Compound  Space group  Case  Functional  Result
Cr4V2Si5  No. 72  (010) surface plane  ML-RPBE  RPBE Ead(CO) -1.67 eV
Ni14Nb2Ta2TiTe  No. 115  (001) surface plane  an ML model of the study of adsorption in HSE06+D4 (starting from r2SCAN+rVV10's structures)  H* adsorption energy ΔE_ads (hybrid DFT, HSE06+D4) -0.24 eV
Ni45Re2MnGe12  No. 123  (110) surface plane  an ML model of the study of adsorption in HSE06 (starting from r2SCAN+rVV10's structures)  energy of adsorption of COOH from the Heyd–Scuseria–Ernzerhof (HSE06) functional -1.63 eV
RbFe2P2  I4/mmm  (001) surface  ML-r²SCAN  meta-GGA (r2SCAN) adsorption energy for *S -1.23 eV
WTa2N  No. 12  (101) surface plane  ML-r²SCAN  meta-GGA (r2SCAN) adsorption energy for *H -1.08 eV
HfNbInC  P-6m2  (20-21) surface  ML-RPBE  RPBE adsorption energy of S -2.62 eV
TiIr2La3  No. 63  (021) surface plane  ML-RPBE  RPBE Ead(CO) -2.01 eV
Tm3Cu4Sn4  Immm  (121) surface  an ML model of the study of adsorption in HSE06 (starting from r2SCAN's structures)  energy of adsorption of CO from the Heyd–Scuseria–Ernzerhof (HSE06) functional -0.94 eV